Assume the ML-estimated bandgap of Na10Si3Mo2O17 is 3.05 eV.
A: EuCs2SiS4 has an ML-estimated band gap E_g of 1.80 eV.
Just to confirm, the room-temperature ML-estimated fundamental band gap of Ba2BeO3 (Pnma, orthorhombic) is 4.46 electronvolts.
Right, the ML-estimated band gap of Ba13Mn2Bi6O5 is 0.68 eV.
Students should remember that Eu(AlSe2)2 has an ML-estimated band-gap energy of 3.76 eV.
We study NaY0.3Dy0.7Se2, whose ML-estimated energy gap is 2.76 eV.
Summary
Li1.4H0.6Se
ML-estimated bandgap: 3.96 electron-volts
Yes — the room-temperature ML-estimated fundamental band gap of Tl2Al4Te7 is 1.77 eV.
Regarding Hf2TlBiS6 (space group P21, monoclinic), its ML-estimated band gap is 1.2 eV.
Slide 4: Sm4S3O4 at a glance
ML-estimated band gap: 2.61 electron volts
- Ni0.4Cu0.6O [Fm-3m, cubic]: ML-estimated energy gap ~ 0.69 electronvolts
The ML-estimated band gap energy shown by Mg0.97Zn0.1Ga1.94O4 is 5.30 eV.
Hint: Mg4N2Cl3 has an ML-estimated fundamental gap of 4.47 electron volts.
The ML-estimated bandgap of Ag2CdGeO0.04S3.96 is 2.43 eV.
The ML-estimated bandgap of K4Zn2Sb2Se7 [P21/c, monoclinic] (room temperature) is 2.16 eV.